Predictions of a model fitted to DFT for real and hypothetical materials (not simulated directly)

[ML-r2SCAN+rVV10] hexagonal ScB2(10-11)/cubic SiC2N4(100) (remark: this method failed a lab check): W_sep = 1.75 J m⁻²
[ML-DFT-r2SCAN] La5Sn3O (I4/mcm) (remark: without LO-TO splitting): highest phonon wavenumber at q = 0 (without LO–TO splitting) = 305 1/cm
[ML-r2SCAN+rVV10 with HSE06 band edges] interface between Ag(111) and ZrO2-terminated cubic perovskite-type BaZrO3(001): Schottky barrier Φn = 1.83 eV
[ML-r2SCAN+rVV10] Y2ScS6 (C2/m): CBM effective mass = 1.08 m0
[ML-r2SCAN+rVV10 with HSE06 band edges] cubic BP(110)/orthorhombic La3TaO7(100) heterojunction: valence band offset of BP with respect to La3TaO7 = -0.57 eV
[ML-RPBE] MgZr2Ga2 (P4/mbm), (201) facet: electron work function = 4.02 eV
[ML-r2SCAN+rVV10] interface between Ir(001) and Fe2P-type Pd2Si(11−21) (remark: this method failed a lab check): W_sep = 4.36 J m⁻²
[ML-DFT-r2SCAN] In6TeS12 (C2/m): isotopically pure average lattice thermal conductivity at 300 K (r2SCAN, BTE) = 1.73 W m⁻¹ K⁻¹
[ML-DFT-r2SCAN] W4As2O11 (C2): estimated VBM–CBM gap = 0.21 eV
[ML-r2SCAN+rVV10 with HSE06 band edges] CuZn(110) on InTaO4(−111) (wolframite structure): Schottky barrier Φn = 1.96 eV
[an ML model of the study of a defect (r2SCAN, against HSE06's band edges)] LuTaO4 (lutetium tantalate) (P2/c), silver interstitial (remark: further charges may be stable): defect formation energy (DFE) with EF at the center of the band gap, under defect-favoring growth conditions = 4.30 eV
[ML-r2SCAN+rVV10] cubic NiAl(110)/cubic CoSi(100), coincidence cell 4 (remark: this method failed a lab check): W_sep = 3.12 J m⁻²
[ML-r2SCAN+rVV10] In2Gd3Se6 (C2/m): estimated VBM–CBM gap = 0.00 eV
[ML-DFT-HSE06] NaV(HPO3)2 (Cmc2_1): estimated VBM–CBM gap = 3.01 eV
[ML-r2SCAN+U on a learned potential's paths] PbNiO2 (Cmcm), lead vacancy (Vac_Pb) diffusion, ion charge: 2, path: the easiest: activation barrier for hopping = 1.60 eV
[ML-DFT-r2SCAN] Y2ZnCo3Ru6 (P4): E_f = -0.06 eV atom⁻¹